# Neural-network predictions for known or invented materials (not first-principles results)

Tl3YTe6 in Pnnm was studied in ML-r2SCAN meta-GGA, where its r2SCAN gap without the coupling equals 0.47 eV.